Approximate values from a learned model for possibly hypothetical materials (not calculations).

[ML-r2SCAN+U] Ba₂LaMn₂TaO₈ (P1): ΔEf = -3.05 eV/atom
[ML-r2SCAN+rVV10] Sr₄SnAs₄ (P4̄3n): modulus of rigidity = 25.8 GPa
[ML-r2SCAN meta-GGA] CaSrMo₂O₈ (I4̄m2) (remark: without LO-TO splitting): highest Γ-point phonon frequency = 938 cm^-1
[ML-r2SCAN meta-GGA] NaZn₂GaSe₄ (101) (I4̄2m): surface energy γ = 0.39 J m⁻²
[ML-r2SCAN meta-GGA] amorphous SiO₂/HfO₂ stack with an oxide layer whose cations are 75% tantalum and 25% dysprosium (remark: a learned potential made the glass; this method failed a lab check; the HfO2 is largely crystalline): ΔVth = -0.148 V
[ML-r2SCAN meta-GGA] ScCoSn (100) (F4̄3m): surface energy γ = 1.38 J m⁻²
[ML-r2SCAN+rVV10] Al₃Cd₄Hg₂Au₃Se₁₂ (Pbam), temperature: 300: average LTC at 300 K excluding isotope scattering, from r2SCAN Boltzmann transport calculations = 0.41 W m⁻¹ K⁻¹
[ML-r2SCAN+rVV10] 1L Sb₂Te₃/As(011̄2) interface: unrelaxed W_sep = 0.35 J m⁻²
[ML-r2SCAN meta-GGA] AuNi (Pm-3m), (111) surface: vacuum work function = 4.96 eV
[ML-r2SCAN meta-GGA] Sc₂Tl₃P₂₅ (Pmc2₁): static relative permittivity = 13.9
[ML-r2SCAN meta-GGA] Y₃Zr gate on amorphous HfO₂, with 4.5 O/nm² at the interface (remark: a learned potential made the glass; this method failed a lab check): effective work function = 3.33 eV
[ML-r2SCAN+rVV10] TlCaScCl₆ (P3̄1c): mh* = 0.90 m_0
[ML-r2SCAN+rVV10] TaNi₂Te₃ homobilayer (remark: this method failed a lab check): interlayer separation energy = 0.354 J m⁻²
[ML-r2SCAN meta-GGA] Sr2TiSi2 (Pmc21): unscreened plasma frequency = 0.99 eV
[ML-r2SCAN+rVV10 with HSE06 band edges] F-43m GaP(110) on R-3c Al2O3(0001): valence band offset ΔEv (positive if lower in Al₂O₃) = 2.60 eV
[ML-r2SCAN meta-GGA] Ba₂AlGe (P2₁/m), neutral Ba vacancy, in the barium-rich limit: formation enthalpy = 1.86 eV